Please note that all values here are machine-learned estimates of the indicated method's results, not actual calculations or measurements. Some random noise has been added.

According to ML-predicted r2SCAN meta-GGA, the segregation energy (final minus initial energy as the dopant leaves the semiconductor interior for the best interface site) for the vanadium interstitial at the interface of HfRh (relaxed from COD 1522742) on Ge (100) (remark: an idealized interface) equals -1.6 eV.
For tellurium on a host lattice site at the V/Si (110) interface (remark: an idealized interface), the dopant segregation energy (best interface site relative to the semiconductor interior, negative if the interface is preferred) expected from ML-predicted r2SCAN meta-GGA is -1.6 eV.
Checked the ML-predicted r2SCAN meta-GGA bulk-to-interface segregation energy for a single vanadium interstitial at an interface site in the Pt₃Si/Ge (100) stack (remark: an idealized interface) and got -2.73 eV.
For the alpha-FeSi₂/Si (100) interface with the zirconium interstitial (remark: an idealized interface), we find the ML-predicted r2SCAN meta-GGA bulk-to-interface transfer energy (dopant energy at the best interface site minus that in the semiconductor) to be -2.88 eV.
Turning to an extra zirconium atom between lattice sites where a-ScTaO₄ meets Si (100) (remark: an idealized interface; a learned potential made the glass), the ML-predicted r2SCAN meta-GGA interfacial segregation energy (energy at the preferred interface site, taking the semiconductor interior as zero) amounts to about -1.1 eV.
The table lists the ML-predicted r2SCAN meta-GGA interfacial segregation energy for an extra boron atom between lattice sites located at the Si (100)/Y₅Sn₃ boundary (remark: an idealized interface) as about -3.1 eV.
For a substitutional gallium atom at the boundary between SiGe (110) and a film of Tl (remark: an idealized interface), the segregation energy (final minus initial energy as the dopant leaves the semiconductor interior for the best interface site) expected from ML-predicted r2SCAN meta-GGA is -0.44 eV.
Based on ML-predicted r2SCAN meta-GGA, the dopant segregation energy (positive if the dopant prefers the semiconductor interior to every interface site) for the W_i defect at the plane of contact between Mg (hcp) and Si (110) (remark: an idealized interface) is estimated at -1.4 eV.
